Machine-learning estimates for real and hypothetical materials (not first-principles results)

According to ML-r2SCAN, SrMg9Ga3 [C2/m] has a v_m of 3.33 km s⁻¹.

According to ML-r2SCAN, PtS [R3m] has a fraction of daylight transmitted by a 10-nm-thick film of 25.7 %.

At the ML-r2SCAN level, La3Pd2Ag4 [C2/m] shows an imaginary part of the relative permittivity at 633 nm of 10.3.

According to ML-r2SCAN+rVV10, SnSeO [P63mc] has a vibrational free energy F_vib at T = 298 K of -2 meV per atom.

According to ML-r2SCAN, ScVO2(SO3)2 [P21/c] has a frequency of the strongest IR mode of 927 cm^-1.

At the ML-r2SCAN+rVV10 shifted to the HSE06 gap level, YSe3 [C2] shows a Δn at 589 nm of 0.82.

At the ML-r2SCAN level, Li5BeVGeO8 [P-42m] shows a V/N of 10.03 Å³ per atom.

At the ML-HSE06 level, SnWF6 [R-3] shows an index of refraction of 1.666.